Estimated by a model fitted to DFT

Task: estimate the surrogate r2SCAN+rVV10 result for tetragonal NbPd3(112) on a rhombohedral KLaTe2(10-11) substrate (remark: this method failed a lab check: work of separation).
Answer: work of separation 1.23 J/m2

Q: What does surrogate r2SCAN+rVV10 give for hexagonal Hf(0001) on a monoclinic Pb2O3(100) substrate (remark: this method failed a lab check: work of separation)?
A: The work of separation is 4.42 J/m2.

Task: estimate the surrogate r2SCAN+rVV10 result for Fd-3m NdPt2(100) on P4/mmm TiAl(110).
Answer: work of separation 3.65 J/m2

Task: estimate the surrogate r2SCAN+rVV10 result for hexagonal Ti(0001) on a monoclinic MgGeO3(110) substrate (remark: this method failed a lab check: work of separation).
Answer: work of separation 2.66 J/m2

Task: estimate the surrogate r2SCAN+rVV10 result for hexagonal Tc(0001) on a hexagonal Pm(0001) substrate.
Answer: work of separation 3.5 J/m2

Task: estimate the surrogate r2SCAN+rVV10 result for γ-Ni(110) on an orthorhombic ZnAs(100) substrate (remark: this method failed a lab check: work of separation).
Answer: work of separation 2.9 J/m2

Task: estimate the surrogate r2SCAN+rVV10 result for Pm-3m ScPt3(110) on P42/mnm SnO2(110) (remark: this method failed a lab check: work of separation).
Answer: work of separation 1.99 J/m2

Task: estimate the surrogate r2SCAN+rVV10 result for γ-Ni(111) on a monoclinic Pd5B2(100) substrate.
Answer: work of separation 3.56 J/m2

Task: estimate the surrogate r2SCAN+rVV10 result for P4/nmm HfSiS(001) on Fm-3m Co2MnAl(100).
Answer: work of separation 1.83 J/m2

Q: What does surrogate r2SCAN+rVV10 give for tetragonal CoGa3(001) on a cubic ZnSe2(110) substrate (remark: this method failed a lab check: work of separation)?
A: The work of separation is 1.92 J/m2.

Q: What does surrogate r2SCAN+rVV10 give for P63/mmc Pt2Si3(0001) on I4/mmm Dy2O2Te(101) (remark: this method failed a lab check: work of separation)?
A: The work of separation is 1.72 J/m2.

Task: estimate the surrogate r2SCAN+rVV10 result for tetragonal PrSF(001) on an orthorhombic Bi2TeO6(010) substrate.
Answer: work of separation 1.18 J/m2

Q: What does surrogate r2SCAN+rVV10 give for Pbcn FeAl3Si2(001) on Pm-3m TmAu(111)?
A: The work of separation is 2.96 J/m2.

Q: What does surrogate r2SCAN+rVV10 give for I4/mcm Ni2B(110) on Cmcm CaAg(010)?
A: The work of separation is 2.56 J/m2.

Q: What does surrogate r2SCAN+rVV10 give for P63/mmc AuSn(0001) on Fm-3m Rh(110)?
A: The work of separation is 3.39 J/m2.

Q: What does surrogate r2SCAN+rVV10 give for Pm-3m Ni3Ge(100) on I4/mmm HfH2(101)?
A: The work of separation is 3.99 J/m2.

Q: What does surrogate r2SCAN+rVV10 give for antifluorite Rh2P(110) on a rhombohedral PtTe(0001) substrate?
A: The work of separation is 1.47 J/m2.

Q: What does surrogate r2SCAN+rVV10 give for Pnnm NiSb2(110) on P-31m BaSb2O6(10-11) (remark: this method failed a lab check: work of separation)?
A: The work of separation is 0.88 J/m2.

Task: estimate the surrogate r2SCAN+rVV10 result for the Be(0001)/KBr(001) (rock salt structure) interface (remark: this method failed a lab check: a work of adhesion's change between two substrates).
Answer: work of separation 0.33 J/m2

Task: estimate the surrogate r2SCAN+rVV10 result for face-centered cubic Au(110) on a rhombohedral KYS2(0001) substrate (remark: this method failed a lab check: work of separation).
Answer: work of separation 0.43 J/m2

Q: What does surrogate r2SCAN+rVV10 give for Cu3Au-type VIr3(111) on a hexagonal AlN(0001)B substrate (remark: this method failed a lab check: work of separation)?
A: The work of separation is 2.78 J/m2.

Task: estimate the surrogate r2SCAN+rVV10 result for trigonal Co2AlSi2(01-11) on a hexagonal PtSn(10-10) substrate.
Answer: work of separation 1.78 J/m2

Task: estimate the surrogate r2SCAN+rVV10 result for Pm-3m MgPd(100) on P4/mmm K2PtCl4(001) (remark: this method failed a lab check: work of separation).
Answer: work of separation 0.45 J/m2

Q: What does surrogate r2SCAN+rVV10 give for face-centered cubic Al(110) on an orthorhombic CoGe2(111) substrate?
A: The work of separation is 2.08 J/m2.